# ML estimates (not first-principles results)

According to ML-r²SCAN+rVV10, amorphous Al61Ir20Hf19 oxide (remark: a learned potential made the glass) has a modulus of elasticity of 143 GPa.